Values estimated by a neural network for real and hypothetical materials

MgMn4Rh5 (P4/mmm) was studied in ML-r2SCAN, where its Poisson's ratio (μ) equals 0.284.